# Learned estimates of DFT results for possibly hypothetical materials (not simulated directly)

According to ML-r2SCAN+U and HSE06, Ca₂TiZnMo₂O₁₀ (P1̄, triclinic) has a static relative permittivity of 26.

According to ML-r2SCAN, NiLu on amorphous ZrO2 (remark: a learned potential made the glass) has a work per unit area to separate the interface without relaxation of 3.7 J m⁻².

At the ML-HSE06 level, Rb₃SmSb₂ (Cmce, orthorhombic) (remark: 4f levels left out) shows an estimated Eg of 1.6 eV.

At the ML-r2SCAN+rVV10 level, the (001) surface of Hf2Te3 (P4/nmm) shows an E_vac − EF of 4.5 eV.

According to ML-r2SCAN, a neutral B vacancy in Ga3B19N16 (P-3m1) (B-rich) has a defect formation energy of 3.3 eV.

According to ML-r2SCAN, a (111)-oriented Gd₄Zr₃O₁₂ surface (P4/nbm, tetragonal) has a surface formation energy of 1.1 J m⁻².

According to ML-r2SCAN+rVV10, InAsTeSe glass (atomic ratio In:As:Te:Se = 15:16:10:59) (remark: a learned potential made the glass) has a mass density of 5.0 g cm⁻³.

At the ML-r2SCAN+rVV10 with HSE06 band edges level, a PbS (111)/MgI₂ (0001) heterostructure shows a ΔEv (film relative to the substrate) of 2.9 eV.

At the ML-r2SCAN level, a (001)-oriented CeCrS₃ surface (Pnma, orthorhombic) (from the bulk band edges) shows an E_vac − E_VBM of 4.8 eV.

According to ML-r2SCAN+rVV10 with HSE06 band edges, a film of Ni (100) on Ca₂PI (101̄4) (remark: this method failed a lab check) has an electron Schottky barrier of 0.6 eV.

At the ML-r2SCAN+rVV10 level, amorphous Si59H30C11 at 2.330 g/cm³ (remark: a learned potential made the glass) shows a formation energy E_f of 0.2 eV per atom.

According to ML-r2SCAN, the actinium–indium anti-site defect pair in AcSc₂Zn₂In₅ (P4/nbm, tetragonal) (charge: 0) has an E_f (close antisite pair) of 1.5 eV.